Learned estimates of DFT results for known or invented materials (not first-principles results):

a-(In2O3)0.492(Ga2O3)0.175(SnO2)0.333 / ML-r²SCAN+rVV10 (remark: a learned potential made the glass) / mass density: 6.54 g/cc
Al (I41/amd), dilute Zr solute / ML-DFT (r2SCAN) / solution enthalpy referenced to the pure solute element: -1.38 eV
Cu3AsSe3Te (Cm) / ML-hybrid DFT (HSE06) / predicted energy band gap: 0.00 eV
ScPt2Rh3Se6S2 (C2/c) / ML-r²SCAN+rVV10 / compression modulus: 118 GPa
lanthanum orthoborate (Cmmm), (131) face / ML-RPBE / E_ads of OH (RPBE): 1.41 eV
cubic MgAl2O4(111)/marcasite-type OsSb2(010) heterointerface / ML-r²SCAN+rVV10 with HSE06 band edges / VBM of MgAl2O4 relative to OsSb2: -2.65 eV
amorphous K25In8Sr13Te54 / ML-r²SCAN+rVV10 (remark: a learned potential made the glass) / mass density: 4.73 g/cc
amorphous S57Te43 / ML-r²SCAN+D3 (remark: a learned potential made the glass) / form. energy: 0.10 eV atom⁻¹
orthorhombic PdS2(001)/tetragonal AlInAs2(100) [zincblende (110)] heterointerface / ML-r²SCAN+rVV10 with HSE06 band edges / VBM of PdS2 relative to AlInAs2: 0.10 eV
single-layer GeSe supported on Co(10-10) / ML-r²SCAN+rVV10 / energy per unit area to separate the interface into unrelaxed slabs: 3.07 J/m²
SrCr2S4 (P21/m), (100) face / ML-DFT (r2SCAN) / surface formation energy: 0.80 J/m²
Ca2SnS4 (R3m), interstitial sulfur diffusion, path: the easiest / ML-r²SCAN+rVV10 on a learned potential's paths / migration energy: 0.67 eV
tetragonal Zr3GeO8(001)/tetragonal Cu2CdGeSe4(001) heterointerface / ML-r²SCAN+rVV10 with HSE06 band edges / VBM of Zr3GeO8 relative to Cu2CdGeSe4: -3.76 eV
CsTlSiTe2S (C2/m) / ML-r²SCAN+rVV10, quasi-harmonic to first order / mean linear thermal expansion coefficient at 300 K from r2SCAN: 28.2 ppm/°C
Ge2Te (P63/mmc) / ML-r²SCAN+rVV10 / enthalpy of formation: 0.11 eV atom⁻¹
Au(111) on WO3(001) (monoclinic tungsten trioxide structure) / ML-r²SCAN+rVV10 with HSE06 band edges / Ec − EF at the interface: 0.41 eV